Estimated by a model fitted to DFT

According to ML-estimated HSE06, a nearest-neighbor pair of Nb substituting for W and a K atom occupying a W site in 2H-WSe2 (P63/mmc) has a binding energy of the +1 complex of 0.82 eV. At the surrogate HSE06 level, a single Mn atom replacing Ga paired with a single Mg atom replacing Ga at nearest-neighbour distance in beta-Ga2O3 shows a stabilization energy of the pair in Mg_Ga(-1) + Mn_Ga(+1) → Mg_Ga–Mn_Ga(0) of 0.52 eV. At the surrogate HSE06 level, C at an O site paired with W substituting for Hf in monoclinic HfO2 shows an energy lowering upon pairing, C_O(+4) + W_Hf(+2) → C_O–W_Hf(+6) of -0.85 eV. At the ML-estimated HSE06 level, an extra, interstitial H atom beside a Cl_C substitution in 3C-SiC shows an energy released by the reaction Cl_C(+2) + H_i(-1) → Cl_C–H_i(+1) of 1.91 eV. At the ML-predicted HSE06 level, Nb at a site normally held by Ti adjacent to a single Mg atom replacing Ti in anatase TiO2 (I41/amd) shows a reaction energy gain for Mg_Ti(0) + Nb_Ti(+1) → Mg_Ti–Nb_Ti(+1) of 0.12 eV. According to estimated HSE06, a copper interstitial beside a Sr_Si substitution in alpha-quartz SiO2 has a binding energy for all-neutral constituents of 6.84 eV. According to surrogate HSE06, Ag at an Al site paired with a S_O substitution in θ-Al2O3 has a binding energy for Ag_Al(+1) + S_O(+3) → Ag_Al–S_O(+4) of 4.1 eV. According to ML-HSE06, P in place of one O atom beside Na substituting for Mg in rock-salt MgO has a charge-neutral pair binding energy of 2.62 eV. At the surrogate HSE06 level, a pair made of a missing P atom and an interstitial vanadium atom in zincblende indium(III) phosphide shows an association energy for Fermi energy at mid-gap (> 0 is attractive) of 1.18 eV. According to estimated HSE06, Al substituting for Ga paired with a Ni interstitial in CuAu-type InGaAs2 (an ordered alloy) has a complex binding energy, Al_Ga(0) + Ni_i(+1) → Al_Ga–Ni_i(+1) of 0.06 eV. At the estimated HSE06 level, a missing Si atom beside a Ba atom occupying a Si site in β-Si3N4 shows a binding energy with pair and constituents neutral of 4.19 eV. According to estimated HSE06, a Sc substitutional paired with interstitial vanadium in Si (elemental silicon) has an association energy for Fermi level in the middle of the gap (> 0 is attractive) of 1.22 eV. At the ML-HSE06 level, Li on Zn's site next to Na on Zn's site in zinc-blende ZnS shows a binding energy (positive if they attract) (Li_Zn(-1) + Na_Zn(-1) → Li_Zn–Na_Zn(-2)) of -0.46 eV. At the ML-HSE06 level, the nearest-neighbour pair of interstitial C and the Ge-on-Zn substitution in zinc-blende ZnSe (F-43m) shows a binding energy of the 0 complex of 1.05 eV. At the ML-estimated HSE06 level, In occupying one Sc site in the first coordination shell of one In atom in place of a host Sc atom in cubic Sc2O3 (Ia-3) shows a binding energy, neutral complex from neutral partners of 0.01 eV. At the ML-predicted HSE06 level, Zn on Al's site next to a vacancy of Al in zinc-blende AlAs (F-43m) shows an energy lowering upon pairing, Zn_Al(-1) + v_Al(+1) → Zn_Al–v_Al(0) of 0.46 eV. According to estimated HSE06, F on O's site next to interstitial Cu in Si2N2O (Cmc21) has a binding energy (positive if they attract) (Fermi level at the valence band's top) of -1.43 eV. According to surrogate HSE06, a single B atom replacing Si directly beside Pd at a site normally held by Si in SiGe, ordered as zinc blende (the real alloy is random) has a binding energy (positive if they attract) (Fermi level at mid-gap) of 0.05 eV. At the estimated HSE06 level, a nearest-neighbor pair of zirconium on the gallium site and carbon at a gallium site in wurtzite GaN shows a complex binding energy for total charge 0 of 0.79 eV. At the estimated HSE06 level, the 1NN complex of the Zn_La substitutional defect with the N-on-O substitution in hexagonal La2O3 (P-3m1) shows a binding energy of the -4 complex of -0.13 eV. According to ML-predicted HSE06, N on O's site next to S on O's site in bixbyite In2O3 has a stabilization energy of the pair in N_O(+1) + S_O(0) → N_O–S_O(+1) of 1.64 eV. According to estimated HSE06, Zn occupying one Ge site and an interstitial Be atom side by side in Ge-I has a neutral complex dissociation energy of 2.35 eV. According to ML-HSE06, Ca on Si's site next to N on O's site in zircon, ZrSiO4 has a binding energy (attraction positive) for Ca_Si(+1) + N_O(+2) → Ca_Si–N_O(+3) of 4.39 eV. At the surrogate HSE06 level, a complex of a Lu_Be substitution and a Li interstitial in wurtzite BeO (P63mc) shows a reaction energy gain for Lu_Be(+1) + Li_i(+1) → Lu_Be–Li_i(+2) of -0.59 eV. At the ML-HSE06 level, one Zr atom in place of a host Y atom directly beside Ti at a site normally held by Y in bixbyite Y2O3 shows a binding energy evaluated at the conduction band's bottom of 0.07 eV. At the ML-estimated HSE06 level, a complex of a S atom occupying an O site and Ta substituting for Sn in tetragonal rutile SnO2 shows an energy lowering upon pairing, S_O(0) + Ta_Sn(+1) → S_O–Ta_Sn(+1) of -0.14 eV. At the ML-estimated HSE06 level, a Na atom occupying a La site paired with an extra, interstitial Be atom in rhombohedral LaAlO3 shows a binding energy of the pair in charge state 0 of 1.46 eV. According to ML-HSE06, arsenic at an oxygen site paired with indium at a zirconium site in monoclinic ZrO2 (P21/c) has a binding energy (positive if they attract) (between neutral defects) of 2.6 eV. At the surrogate HSE06 level, Ge at a site normally held by Ga directly beside the Al_Zn substitutional defect in crystalline InGaZnO4, with Ga and Zn ordered in rows shows a binding energy (positive if they attract) (Al_Zn(+1) + Ge_Ga(+1) → Al_Zn–Ge_Ga(+2)) of -0.36 eV. At the surrogate HSE06 level, a single Y atom replacing Ga next to Ti occupying one Ga site in zinc-blende GaP (F-43m) shows a charge-conserving binding energy for Ti_Ga(+1) + Y_Ga(0) → Ti_Ga–Y_Ga(+1) of 0.15 eV. At the surrogate HSE06 level, Ga occupying one Zn site with Sn occupying one Zn site as its nearest neighbour in wurtzite ZnO shows a binding energy (positive if they attract) (Ga_Zn(+1) + Sn_Zn(+1) + e⁻ → Ga_Zn–Sn_Zn(+1)) of -0.05 eV. According to estimated HSE06, a complex of Se on the As site and the B vacancy in cubic BAs (F-43m) has a E_B (neutral) of 2.76 eV.